Calculated results with some random noise added

- 4H-SiC, first-neighbour pair formed by an empty C lattice site and S at a site normally held by C: approximate HSE06 binding energy in the neutral charge state 2.96 eV
- orthorhombic Si2N2O, nearest-neighbour pair of O substituting for N and a single B atom replacing Si: approximate HSE06 binding energy of the 0 complex 1.92 eV